Rough figures, taken from calculations and perturbed at random

formula & symmetry & case & method & result \\
\hline
monoclinic HfO2 & P21/c & La on Hf's site next to interstitial Li & approximate HSE06 & trap level E_t − E_v (+/2+) 0.63 eV \\
4H-carborundum & - & complex of oxygen on the carbon site and boron on the carbon site & approximate HSE06 & trap level E_t − E_v (-/0) 3.21 eV \\
ZnO (zinc(II) oxide) & - & complex of tin on the zinc site and fluorine on the oxygen site & approximate HSE06 & binding energy (F_O (q = +1) + Sn_Zn (q = +1) + e⁻ -> (F_O–Sn_Zn) (q = +1), positive = bound) 0.59 eV \\
monoclinic zirconium oxide & P2_1/c, No. 14 & complex of germanium on the zirconium site and gallium on the zirconium site & approximate HSE06 & binding energy (neutral defects, positive = bound) 0.16 eV \\